CsRb3AgIrBr2Cl7 (space group P-1) was studied in ML-r²SCAN+rVV10 shifted to the HSE06 gap, where its η_max of an ideal 0.5 μm thick solar cell (direct transitions only) equals 24.5 %.

Within ML-r²SCAN shifted to the HSE06 gap + SOC, Fr4USe5 (space group I4/m) is found to have a η_max of an ideal 0.5 μm thick solar cell (direct transitions only) of 26.7 %.

Within ML-r²SCAN shifted to the HSE06 gap, K2BaOsO5 (space group Immm) is found to have a η_max of an ideal 0.5 μm thick solar cell (direct transitions only) of 18.0 %.

Within ML-r²SCAN shifted to the HSE06 gap, Ag2SiTeS2 (space group Cmc21) is found to have a η_max of an ideal 0.5 μm thick solar cell (direct transitions only) of 15.3 %.

Within ML-r²SCAN+rVV10 shifted to the HSE06 gap, FrLiBaBr4 (space group P21/m) is found to have a η_max of an ideal 0.5 μm thick solar cell (direct transitions only) of 0.0 %.

Ca2NiRhO6 (space group P-1) was studied in ML-r²SCAN+U shifted to the HSE06 gap, where its η_max of an ideal 0.5 μm thick solar cell (direct transitions only) equals 30.2 %.

Within ML-r²SCAN shifted to the HSE06 gap, NaTlCaF6 (space group P312) is found to have a η_max of an ideal 0.5 μm thick solar cell (direct transitions only) of 0.0 %.

Within ML-r²SCAN+U shifted to the HSE06 gap, W2Ge4O7(NO4)4 (space group P-1) is found to have a η_max of an ideal 0.5 μm thick solar cell (direct transitions only) of 0.0 %.

CsRbZnH4 (space group Cmcm) was studied in ML-r²SCAN shifted to the HSE06 gap, where its η_max of an ideal 0.5 μm thick solar cell (direct transitions only) equals 0.0 %.

Within ML-r²SCAN+rVV10 shifted to the HSE06 gap, K4OICl (space group I4_1md) is found to have a η_max of an ideal 0.5 μm thick solar cell (direct transitions only) of 8.3 %.

K2BiAcTe4 (space group P2/m) was studied in ML-r²SCAN shifted to the HSE06 gap + SOC, where its η_max of an ideal 0.5 μm thick solar cell (direct transitions only) equals 26.3 %.

Ra2NaGaSnO8 (space group P4mm) was studied in ML-r²SCAN shifted to the HSE06 gap, where its η_max of an ideal 0.5 μm thick solar cell (direct transitions only) equals 1.0 %.

C17H15FO3S (space group P-1) was studied in ML-r²SCAN+rVV10 shifted to the HSE06 gap, where its η_max of an ideal 0.5 μm thick solar cell (direct transitions only) equals 0.1 %.

CaAs6V4O20 (space group P-1) was studied in ML-r²SCAN shifted to the HSE06 gap, where its η_max of an ideal 0.5 μm thick solar cell (direct transitions only) equals 6.5 %.

Within ML-r²SCAN+rVV10 shifted to the HSE06 gap, In4LuSbCl12 (space group P-1) is found to have a η_max of an ideal 0.5 μm thick solar cell (direct transitions only) of 2.0 %.

Na6O(AsO4)Cl (space group P2_1/m) was studied in ML-r²SCAN shifted to the HSE06 gap, where its η_max of an ideal 0.5 μm thick solar cell (direct transitions only) equals 0.0 %.

Pb2PtBr8 (space group C2/m) was studied in ML-r²SCAN+U+rVV10 shifted to the HSE06 gap, where its η_max of an ideal 0.5 μm thick solar cell (direct transitions only) equals 11.9 %.

LaCaO(BO3) (space group Pnma) was studied in ML-r²SCAN shifted to the HSE06 gap, where its η_max of an ideal 0.5 μm thick solar cell (direct transitions only) equals 0.0 %.

Rb2In2B2V4O16(OH)2 (space group P-1) was studied in ML-r²SCAN shifted to the HSE06 gap, where its η_max of an ideal 0.5 μm thick solar cell (direct transitions only) equals 0.0 %.

Within ML-r²SCAN+U+rVV10 shifted to the HSE06 gap, Mn3FeCl8 (space group C2/m) is found to have a η_max of an ideal 0.5 μm thick solar cell (direct transitions only) of 0.0 %.

YBiO2S (space group P2_1/m) was studied in ML-r²SCAN shifted to the HSE06 gap + SOC, where its η_max of an ideal 0.5 μm thick solar cell (direct transitions only) equals 2.3 %.

Within ML-r²SCAN+rVV10 shifted to the HSE06 gap, Y6Mg3Tl9As3Se22 (space group C2/m) is found to have a η_max of an ideal 0.5 μm thick solar cell (direct transitions only) of 18.1 %.

Within ML-r²SCAN shifted to the HSE06 gap + SOC, Tl2ThH4Cl2 (space group C2/m) is found to have a η_max of an ideal 0.5 μm thick solar cell (direct transitions only) of 2.2 %.

Within ML-r²SCAN shifted to the HSE06 gap, MgCaSn2O6 (space group Pmn2_1) is found to have a η_max of an ideal 0.5 μm thick solar cell (direct transitions only) of 0.0 %.

Na4Tb6Mg3Sn3O22 (space group C2/m) was studied in ML-r²SCAN shifted to the HSE06 gap, where its η_max of an ideal 0.5 μm thick solar cell (direct transitions only) equals 2.6 %.

Within ML-r²SCAN+rVV10 shifted to the HSE06 gap, C5H7N3O2 (space group P1) is found to have a η_max of an ideal 0.5 μm thick solar cell (direct transitions only) of 0.1 %.

Ge9H11N3O2 (space group P-1) was studied in ML-r²SCAN+rVV10 shifted to the HSE06 gap, where its η_max of an ideal 0.5 μm thick solar cell (direct transitions only) equals 4.6 %.

Within ML-r²SCAN shifted to the HSE06 gap, ErCu(TeO3)2I (space group C2/c) is found to have a η_max of an ideal 0.5 μm thick solar cell (direct transitions only) of 7.9 %.

Within ML-r²SCAN+rVV10 shifted to the HSE06 gap, C13H14Hf4OS (space group P21) is found to have a η_max of an ideal 0.5 μm thick solar cell (direct transitions only) of 1.9 %.

Li2CaThS4 (space group P2/m) was studied in ML-r²SCAN+rVV10 shifted to the HSE06 gap, where its η_max of an ideal 0.5 μm thick solar cell (direct transitions only) equals 0.9 %.

KTlTe (space group R-3m) was studied in ML-r²SCAN+rVV10 shifted to the HSE06 gap, where its η_max of an ideal 0.5 μm thick solar cell (direct transitions only) equals 19.7 %.

Within ML-r²SCAN+rVV10 shifted to the HSE06 gap, Cs2KTlAs2 (space group Ibam) is found to have a η_max of an ideal 0.5 μm thick solar cell (direct transitions only) of 24.5 %.